Estimated by a model fitted to DFT

crystal  symmetry  case  functional  result
Sc2O3  Ia-3  interstitial Pd diffusion, bixbyite, charge +3  ML-estimated HSE06  kinetic barrier to long-range diffusion 1.9 eV
SrTiO3  I4/mcm  interstitial Al atom, q = +3, tetragonal  ML-estimated r2SCAN  hopping barrier for long-range diffusion 0.81 eV
SiGe  F-43m  interstitial Co atoms in the 0 charge state, ordered zinc-blende  ML-predicted HSE06  migration enthalpy 0.39 eV
ZnSe  F-43m  manganese migration by the vacancy mechanism, zinc-blende, on Zn's site, paired with a vacancy of Zn, charge 0  ML-HSE06  kinetic barrier to long-range diffusion 1.62 eV
ZnTe  F-43m  Mn migration by the vacancy mechanism, zinc-blende, on Zn's site, paired with a vacancy of Zn, charge -2  estimated r2SCAN  kinetic barrier to long-range diffusion 1.31 eV
SnO2  -  Nb_int, q = +2, rutile  ML-estimated r2SCAN  energy barrier for diffusion (excluding formation) 1.41 eV
bulk 2H-WSe2  -  Pt interstitial [0]  surrogate HSE06  migration enthalpy 1.05 eV
wurtzite BeO  -  +1 state of the interstitial Pt atom  ML-r2SCAN  energy barrier for diffusion (excluding formation) 1.11 eV